These calculated values have been blurred a little, so none is exact

approximate HSE06 run on monoclinic hafnium(IV) oxide [P2_1/c, #14], (S(O) + H(i)) complex (remark: a level of S_O–H_i may be missing) finished: (+1/-1) CTL below the CBM = 1.35 eV
approximate HSE06 run on HfSiO4 [I41/amd], P on Si's site next to Si on Hf's site (remark: P_Si–Si_Hf(-4) may not be converged; P_Si–Si_Hf(-5) can rearrange into a lower defect; P_Si–Si_Hf(-5) may not be converged; the host may rearrange around P_Si–Si_Hf(-4)) finished: (-4/-5) CTL below the CBM = 1.4 eV
approximate HSE06 run on GaSb (gallium(III) antimonide), point defect V(Ga) finished: (-2/-3) CTL below the CBM = 0.2 eV
approximate HSE06 run on Si (elemental silicon), (Sb(Si) + Se(Si)) complex finished: (+2/+1) CTL below the CBM = 0.79 eV
approximate HSE06 run on HfZrO4 [Pc], Ti on Hf's site next to Y on Hf's site, an ordered alloy finished: (-1/-2) CTL below the CBM = 2.01 eV
approximate HSE06 run on wurtzite beryllium monoxide, point defect H(i) finished: (+1/-1) CTL below the CBM = 3.43 eV
approximate HSE06 run on CaF2 [Fm-3m], O on F's site next to a vacancy of F finished: (+1/0) CTL below the CBM = 5.74 eV
approximate HSE06 run on monoclinic zirconium(IV) oxide, (Nb(Zr) + Si(Zr)) complex finished: (+2/+1) CTL below the CBM = 4.64 eV
approximate HSE06 run on C-type yttrium sesquioxide, point defect Si(Y) finished: (+1/-1) CTL below the CBM = 0.59 eV
approximate HSE06 run on wurtzite GaN [P63mc], C on N's site finished: (+1/0) CTL below the CBM = 2.64 eV